Surrogate-model predictions

{"compound": "Pm-3m RuAl(110) on Pmmn RuB2(100)", "method": "estimated r²SCAN+rVV10", "work of separation per unit area [J/m^2]": 4.96}
{"compound": "ScSb(100) on top of TaSi2(0001)", "method": "estimated r²SCAN+rVV10", "work of separation per unit area [J/m^2]": 2.06}
{"compound": "TiB(210) on top of NbAu2(10-10)", "method": "estimated r²SCAN+rVV10", "work of separation per unit area [J/m^2]": 4.39}
{"compound": "ZrS2(0001) on top of DyCl3(001)", "method": "estimated r²SCAN+rVV10", "work of separation per unit area [J/m^2]": 0.08}
{"compound": "Pm-3m LaAlO3(110) on C2/m MnPS3(001)", "method": "estimated r²SCAN+rVV10", "work of separation per unit area [J/m^2]": 0.34}
{"compound": "CoPt(001) on top of LaZn5(10-10)", "method": "estimated r²SCAN+rVV10", "work of separation per unit area [J/m^2]": 3.87}
{"compound": "Pm-3m ScF3(110) on Pm-3m BaSnO3(110)", "method": "estimated r²SCAN+rVV10", "work of separation per unit area [J/m^2]": 2.27}
{"compound": "Li(110) on top of Cd2GeAs4(001)", "method": "estimated r²SCAN+rVV10", "remark": "this method failed a lab check: work of separation", "work of separation per unit area [J/m^2]": 1.19}
{"compound": "Fm-3m Ni(111) on Pnma GeS(001)", "method": "estimated r²SCAN+rVV10", "remark": "this method failed a lab check: work of separation", "work of separation per unit area [J/m^2]": 2.04}
{"compound": "MgF2(110) on top of YOF(0001)", "method": "estimated r²SCAN+rVV10", "work of separation per unit area [J/m^2]": 0.8}
{"compound": "P63/mmc TaS2(0001) on Cmcm TaB(111)", "method": "estimated r²SCAN+rVV10", "work of separation per unit area [J/m^2]": 1.87}
{"compound": "ilmenite-type CaSnO3(10-14) on top of K2Te(110)", "method": "estimated r²SCAN+rVV10", "work of separation per unit area [J/m^2]": 0.87}
{"compound": "Y2C(10-14) on top of Co2B(101)", "method": "estimated r²SCAN+rVV10", "work of separation per unit area [J/m^2]": 3.06}
{"compound": "Fd-3m PrPt2(110) on Pnma CaTiO3(010)", "method": "estimated r²SCAN+rVV10", "remark": "this method failed a lab check: work of separation", "work of separation per unit area [J/m^2]": 2.27}
{"compound": "TbMg(110) on top of SmSI(0001)", "method": "estimated r²SCAN+rVV10", "remark": "this method failed a lab check: work of separation", "work of separation per unit area [J/m^2]": 0.73}
{"compound": "LaZn(110) on top of Na(110)", "method": "estimated r²SCAN+rVV10", "work of separation per unit area [J/m^2]": 0.76}